Values estimated by a neural network for possibly hypothetical materials (not first-principles results):

compound	space group	method	crystal density [g/cm³]
Cu2WS7	Cm	ML-r²SCAN	3.99